Estimates, from a fitted model

compound | ML-estimated ε_0
AlHO5SiZn: 7.5
AlBeHMoO5 (P2_1/c, #14): 9
C2CaLa2O8: 12
Zn2C: 17
Br3CeO9: 9
Ba2CaGe6N2O12: 10
Er6S12W: 19
B3BiMg4O10: 14
Sb4SnSr8: 19
BrO2Ta: 28
Ba3H14N2O16S3: 7.1
ErSe6SnTa: 24
Ba4GeO19Se2V6: 11
Bi3Ca4LaO10: 25
Be0.25Mg0.75S: 8
Ba2YbNb0.5Ta0.5Ce0.018O6.036: 32
CrF6Fe: 7.0
Cl3Rb: 5.6
CaCdO6Si2: 8
Sr0.06Pr1.94MnNiO6: 19
B3Ca4LuO10: 10
Pb0.76Cd0.24F2: 24
NaO6SbTi2: 67
F4Tc: 6.0